# Learned estimates of DFT results for real and hypothetical materials (not calculations)

- tetragonal Ir4CoCr3 (No. 139): ML-r²SCAN visible transmittance T_vis at a film thickness of 10 nm 11.5 %